Machine-learning estimates, not calculations

[ML-HSE06] zinc-blende CdTe, complex of N at a site normally held by Te and a single P atom replacing Te at nearest-neighbour separation: binding energy for N_Te(-1) + P_Te(+1) → N_Te–P_Te(0) = 0.6 eV
[ML-predicted HSE06] bixbyite Sc2O3, I at an O site paired with Sn at a Sc site: complex binding energy, I_O(+1) + Sn_Sc(-1) → I_O–Sn_Sc(0) = 0.83 eV
[ML-estimated HSE06] theta-aluminium oxide, substitutional molybdenum impurity at the aluminum site paired with vanadium at an interstitial site: binding energy (positive if they attract) (between neutral defects) = 1.47 eV
[estimated HSE06] 2H-MoS2 (P63/mmc), W on the Mo site paired with a N atom at an interstitial site: binding energy (positive if they attract) (Fermi level at the valence band's top) = 0.09 eV
[ML-predicted HSE06] quartz-type GeO2, Be_Ge-Li_Ge pair (remark: shallow levels aren't counted): transition level above valence band (-4/-5) = 4.72 eV
[estimated HSE06] zinc-blende GaP, In_Ga-Ti_Ga pair: stabilization energy of the pair in In_Ga(0) + Ti_Ga(0) → In_Ga–Ti_Ga(0) = 0.06 eV
[estimated HSE06] α-quartz SiO2 (P3221), Te substituting for O paired with Ag at a site normally held by Si at nearest-neighbour distance (remark: shallow levels aren't counted): 0/-1 transition level relative to the CBM (downward) = 5.05 eV
[ML-predicted HSE06] 2H-WSe2, As at a site normally held by Se in the first coordination shell of one Ba atom in place of a host W atom: Fermi-level-dependent binding energy at the conduction band's bottom = -1.04 eV
[estimated HSE06] crystalline InGaZnO4, with Ga and Zn ordered in rows, Be on In's site next to Na on Ga's site (remark: shallow levels aren't counted): transition level above valence band (-1/-2) = 1.36 eV
[ML-predicted HSE06] β-Ga2O3, Nb_Ga-Zr_Ga pair: binding energy of the complex formed via Nb_Ga(+1) + Zr_Ga(+1) → Nb_Ga–Zr_Ga(+2) = -0.27 eV
[ML-estimated HSE06] hafnon, HfSiO4, Si_Hf-K_i complex: binding energy of the neutral pair = 3.23 eV
[surrogate HSE06] ZB GaAs, C replacing an As atom next to F substituting for As: binding energy for E_F pinned at the conduction band's bottom = 0.11 eV